## RbWO(PO4)Cl (space group P4/nmm)
ML-HSE06 results
high-frequency dielectric constant ε∞: 2.87

## Pb2Ga2Se4S (space group #164)
ML-HSE06 results
high-frequency dielectric constant ε∞: 8.4

## amorphous GaGeTeS (atomic ratio Ga:Ge:Te:S = 56:24:6:14)
ML-r2SCAN+rVV10 results
remark: a learned potential made the glass
energy of formation ΔEf: -0.08 eV per atom

## BaHgSe2 (space group #26), substitutional lanthanum on the mercury site
ML-r2SCAN+rVV10 with HSE06 band edges results
remark: further charges may be stable
(+/0) CTL above the VBM: 1.47 eV

## AgHfGe2O7 (space group #5), substitutional palladium on the hafnium site
ML-r2SCAN with HSE06 band edges results
remark: further charges may be stable
(0/-) CTL above the VBM: 1.57 eV

## Nb (110) (Im-3m)/InP (110) (F-43m)
ML-r2SCAN+rVV10 results
remark: this method failed a lab check
work of separation (WoS): 2.80 J/m^2

## HgFBr3 (space group #8)
ML-HSE06 results
estimated energy band gap: 2.60 eV

## Mg3Si4O10F2 (space group #9)
ML-r2SCAN+rVV10 results
hole effective mass mp*: 10.1 m_e

## amorphous Si–Ta–O (19.8 at.% Si, 11.6 at.% Ta and 68.6 at.% O)
ML-HSE06 results
remark: a learned potential made the glass
estimated E_gap (incl. tail states): 5.23 eV

## cubic thorium dioxide, oxygen diffusion via vacancies, ion charge: -2, path: the easiest
ML-r2SCAN on a learned potential's paths results
barrier height for migration: 0.76 eV

## amorphous Al–Hf–O–N (22.7 at.% Al, 16.4 at.% Hf, 48.7 at.% O and 12.2 at.% N)
ML-r2SCAN+rVV10 results
remark: a learned potential made the glass
energy of formation ΔEf: -3.01 eV per atom

## BaSrGa4Au2 (space group #38), (010) surface
ML-r2SCAN results
specific surface energy: 0.74 J/m^2